Surrogate-model predictions

Compound & Space group & Case & Theory & Result \\
\hline
β-gallia & - & Re–H complex (Re$_{Ga}$–H$_{i}$) & estimated HSE & pairing energy ((Re$_{Ga}$–H$_{i}$) (q = +2) from Re$_{Ga}$ (q = +1) + H$_{i}$ (q = +1), positive if bound) -0.35 eV \\
bixbyite indium sesquioxide & Ia$\bar{3}$, #206 & Li–S complex (Li$_{In}$–S$_{O}$) & estimated HSE & pairing energy ((Li$_{In}$–S$_{O}$) (q = -2) from Li$_{In}$ (q = -2) + S$_{O}$ (q = 0), positive if bound) 0.78 eV \\